# Estimates from a network trained on simulations for real and hypothetical materials (not first-principles results)

When Ca2Y4NbGa6Pd2 (Fdd2) is calculated with ML-r²SCAN, the real part ε1 of the complex permittivity for 633 nm light is -2.8.
We ran ML-r²SCAN on MgTa15Al6Rh20 (R3m, rhombohedral) and found that its real part ε1 of the complex permittivity for 633 nm light is 6.3.
We ran ML-r²SCAN on Sc6PtAu5 (P1, triclinic) and found that its real part ε1 of the complex permittivity for 633 nm light is -3.9.
When Mg3Pt2Zn9 (Immm) is calculated with ML-r²SCAN, the real part ε1 of the complex permittivity for 633 nm light is -18.0.
When Cs2RbAg2F7 (C2) is calculated with ML-r²SCAN, the real part ε1 of the complex permittivity for 633 nm light is -1.0.
We ran ML-r²SCAN on CaPt2La (Pc, monoclinic) and found that its real part ε1 of the complex permittivity for 633 nm light is 4.8.
When Ti4NbN2 (R-3m, rhombohedral) is calculated with ML-r²SCAN, the real part ε1 of the complex permittivity for 633 nm light is 0.2.
When La3Sc2Ni7Ge9 (Pmm2, orthorhombic) is calculated with ML-r²SCAN, the real part ε1 of the complex permittivity for 633 nm light is 2.5.
When Au7GeSb2 (I4/mmm, tetragonal) is calculated with ML-r²SCAN, the real part ε1 of the complex permittivity for 633 nm light is -13.8.
We ran ML-r²SCAN on FeNi2Ru5 (I4/mmm, tetragonal) and found that its real part ε1 of the complex permittivity for 633 nm light is -24.2.
We ran ML-r²SCAN on Sc4Pd3Al (P4/mmm, tetragonal) and found that its real part ε1 of the complex permittivity for 633 nm light is -3.8.
When TmTl3 (Pm-3m, cubic) is calculated with ML-r²SCAN, the real part ε1 of the complex permittivity for 633 nm light is -20.0.
We ran ML-r²SCAN on Ni2ZnCu (I-4m2, tetragonal) and found that its real part ε1 of the complex permittivity for 633 nm light is -8.4.
We ran ML-r²SCAN on Ga11S16 (P-4m2, tetragonal) and found that its real part ε1 of the complex permittivity for 633 nm light is 5.0.
When CaPd2P (Pnma) is calculated with ML-r²SCAN, the real part ε1 of the complex permittivity for 633 nm light is 6.1.
We ran ML-r²SCAN on Y3Mg3IrCoAl (P-6, hexagonal) and found that its real part ε1 of the complex permittivity for 633 nm light is -4.9.
When Ca3MgIn6Cu27Tc (P4/mmm, tetragonal) is calculated with ML-r²SCAN, the real part ε1 of the complex permittivity for 633 nm light is -14.0.
We ran ML-r²SCAN on CaPt2Zn3 (P6/mmm, hexagonal) and found that its real part ε1 of the complex permittivity for 633 nm light is -10.8.
We ran ML-r²SCAN on GaAg3Ir8 (P3m1) and found that its real part ε1 of the complex permittivity for 633 nm light is -11.6.
We ran ML-r²SCAN on CrFe2Zn (P-6, hexagonal) and found that its real part ε1 of the complex permittivity for 633 nm light is -1.0.
When W2RuB2 (Pnnm, orthorhombic) is calculated with ML-r²SCAN, the real part ε1 of the complex permittivity for 633 nm light is -1.3.
We ran ML-r²SCAN on CaLu6Ga15Co2Pt2 (Imma, orthorhombic) and found that its real part ε1 of the complex permittivity for 633 nm light is 3.9.
When Ni7Au (P-6m2) is calculated with ML-r²SCAN, the real part ε1 of the complex permittivity for 633 nm light is -14.2.
We ran ML-r²SCAN on TaPt9Ga2 (P4/mmm) and found that its real part ε1 of the complex permittivity for 633 nm light is 15.5.